Machine-learning estimates for possibly hypothetical materials (not calculations).

* La₄Te₇ (No. 121): ML-r²SCAN elastic stiffness C44 29.3 GPa
* (010) BaCaGa₄O₈ surface (No. 44), from the bulk band edges: ML-r²SCAN electron affinity 3.11 eV
* Sc4Zn3Au16 (P4/mmm): ML-r²SCAN interband ε2 at 0.5 eV 104
* ZnTiGe₂ (No. 63): ML-r²SCAN energy of formation including the spin-orbit interaction -0.21 eV per atom
* BaSrBrSc (No. 216): ML-r²SCAN+rVV10 phonon free energy at 200 K -23.9 meV atom⁻¹
* Cs₆Cd₃FeCu₂O₉ (No. 2): ML-r²SCAN+U Young's modulus (Y) 31.3 GPa
* Hf₂BiC (No. 12): ML-r²SCAN R at the reflectance dip 42.2 %
* C₁₈H₁₉Ta (No. 5): ML-r²SCAN with spin–orbit coupling conduction band spin-splitting energy 2.6 meV